Estimates from a network trained on simulations for materials that may not exist (not calculations).

Compound	Space group	System	Method	Remark	Result
interface of InAsP (43.75% P) with In0.1875Al0.0625Ga0.75As0.375Sb0.625, pseudomorphic on GaSb(110)	-	-	ML-HSE06 + spin-orbit coupling	this method failed a lab check	valence-band offset (InAs0.5625P0.4375 minus In0.1875Al0.0625Ga0.75As0.375Sb0.625) -0.56 eV
Ca2NiGeO8	#14	-	ML-r2SCAN+rVV10	-	effective mass of electrons 5.9 m₀
titanium monoxide (001) (C2/m)/TaNi3(010) (Pmmn) interface	-	-	ML-r2SCAN+rVV10	this method failed a lab check	work of separation per unit area 3.64 J/m²
HgIn2S4	#82	-	ML-r2SCAN	-	electronic dielectric constant 6.19
NbAuPd2	#123	-	ML-r2SCAN	-	bulk modulus B0 191 GPa
NaCuTeS3	R-3m	-	ML-r2SCAN	-	total (electronic + ionic) dielectric constant 27.3
amorphous Al0.5Si0.5N1.17 on monolayer WSe2	-	-	ML-r2SCAN with hybrid band edges	a learned potential made the glass; this method failed a lab check	ΔEc (Al0.5Si0.5N1.17 minus WSe2) 1.06 eV
I4/mmm In(110) on P-4m2 InGaP2(112) [zincblende (110)]	-	-	ML-r2SCAN+rVV10 with HSE06 band edges	this method failed a lab check	n-type Schottky barrier 1.04 eV
Se in Cu at 500 K	-	-	ML-r2SCAN	-	free energy of grain boundary segregation -0.83 eV
CrCoNiCuH4	#8	-	ML-r2SCAN	-	bulk modulus B0 138 GPa
C12H9NO4S2	P-1	interstitial S	ML-HSE06	further charges may be stable	(1+/0) donor level above the valence band 0.38 eV
bilayer HfNBr	-	-	ML-r2SCAN+rVV10	this method failed a lab check	separation energy per unit area 0.254 J/m²